Estimated by a model fitted to DFT

Compound & Symmetry & Case & Method & Migration barrier [eV] \\
\hline
fluorite-type CaF2 & Fm-3m, No. 225 & interstitial molybdenum diffusion, q=+4 & surrogate HSE06 & 2.44 \\
GaSb & F-43m & W migration by the interstitial mechanism, zinc-blende, charge +1 & surrogate HSE06 & 1.06 \\
cuprite Cu2O & Pn-3m, No. 224 & interstitial manganese diffusion, q=+3 & estimated r2SCAN & 0.65 \\
SiGe & F-43m & O migration by the interstitial mechanism, ordered zinc-blende, charge -2 & surrogate r2SCAN & 1.67 \\
bcc W & Im-3m, No. 229 & vacancy-mediated boron diffusion on the tungsten sublattice & ML-r2SCAN & 1.93 \\
LiTaO3 & R3c & Fe migration by the interstitial mechanism, rhombohedral, charge 0 & surrogate r2SCAN & 0.74 \\
fcc Ir & Fm-3m, No. 225 & interstitial fluorine diffusion & ML-r2SCAN & 1.23 \\
3C-SiC & F-43m, No. 216 & interstitial phosphorus diffusion, q=+1 & ML-predicted HSE06 & 1.85 \\
θ-Al2O3 & C2/m, No. 12 & interstitial antimony diffusion, q=+1 & ML-predicted r2SCAN & 0.47 \\
diamond-cubic Ge & Fd-3m, No. 227 & interstitial copper diffusion, q=0 & ML-HSE06 & 0.16 \\
wurtzite AlN & P6_3mc, No. 186 & vacancy-mediated hafnium diffusion on the aluminum sublattice, q=-2 & ML-predicted HSE06 & 2.67 \\
diamond-cubic C & Fd-3m, No. 227 & interstitial beryllium diffusion, q=+2 & estimated r2SCAN & 1.19 \\
monoclinic ZrO2 & P2_1/c, No. 14 & interstitial iron diffusion, q=+4 & surrogate r2SCAN & 2.83 \\
GaP & F-43m & Sn migration by the interstitial mechanism, zinc-blende, charge +1 & ML-estimated r2SCAN & 1.06 \\
WC-type TaN & P-6m2, No. 187 & vacancy-mediated sodium diffusion on the tantalum sublattice & estimated r2SCAN & 3.52 \\
La2O3 & P-3m1 & Br migration by the interstitial mechanism, hexagonal, charge +3 & surrogate HSE06 & 1.57 \\
ZnSe & F-43m & Re migration by the interstitial mechanism, zinc-blende, charge +3 & ML-predicted r2SCAN & 1.34 \\
orthorhombic Si2N2O & Cmc2_1, No. 36 & interstitial vanadium diffusion, q=0 & estimated r2SCAN & 0.67 \\
rhombohedral YOF & R-3m, No. 166 & interstitial nitrogen diffusion, q=+3 & ML-r2SCAN & 1.19 \\
WS2 & P63/mmc & Si migration by the interstitial mechanism, bulk 2H, charge 0 & ML-estimated HSE06 & 0.92 \\
polar orthorhombic HfO2 & Pca2_1, No. 29 & interstitial cobalt diffusion, q=+2 & ML-predicted r2SCAN & 2.46 \\
Ta & Im-3m & N migration by the vacancy mechanism, bcc, on Ta's site, paired with a vacancy of Ta & surrogate r2SCAN & 1.48 \\
bulk 2H-WSe2 & P6_3/mmc, No. 194 & interstitial boron diffusion, q=+1 & ML-r2SCAN & 1.11 \\
MoS2 & P63/mmc & vanadium migration by the interstitial mechanism, bulk 2H, charge +2 & ML-predicted r2SCAN & 1.36 \\